crystal; symmetry; case; method; remark; result
AgPF6; Fm-3m; (211) surface; ML-r2SCAN+rVV10; -; ionization energy 7.81 eV
Mn56Zn7Au; I-42m, no. 121; pair of Zn_Mn and Mn_Zn antisite defects, charge: 0; ML-r²SCAN; -; energy to exchange two nearby atoms -0.28 eV
NaTiO2; R-3m, no. 166; Na_{i} diffusion, ion charge: 2, path: the easiest; ML-HSE06 on a learned potential's paths; -; migration barrier 0.22 eV
YBeSn; P63/mmc; Sn and Be on each other's sites, charge: 0; ML-r²SCAN; -; energy to exchange two nearby atoms 2.25 eV
1L-α-In2Se3 (tetrahedral indium down) in contact with nickel disilicide (110); -; -; ML-r2SCAN+rVV10 with HSE06 band edges; this method failed a lab check; electron barrier 0.57 eV
Ti2CoAu3(113); P-4m2, no. 115; -; ML-r²SCAN; -; work function 4.39 eV
amorphous Ge22Te25S53; -; -; ML-r2SCAN+D3; a learned potential made the glass; formation energy -0.15 eV/atom
Rb2BaW2O8(0001); R-3m, no. 166; -; ML-r²SCAN; -; ionization energy 5.53 eV
amorphous Ge11Sb6Te74Se9; -; -; an ML model of a learned potential; -; density 5.50 g/cm³
C8H8Ag2CoN6O11; P-1; -; ML-HSE; -; electronic permittivity 2.88
Li2PdBr6; P-31m, no. 162; -; ML-r2SCAN+rVV10; -; hole mass 2.04 m_e
Ca2CoPd3Au4; P-3m1, no. 164; -; ML-r2SCAN, quasi-harmonic to first order; -; mean linear thermal expansion at 300 K by r2SCAN 15.6 10⁻⁶/K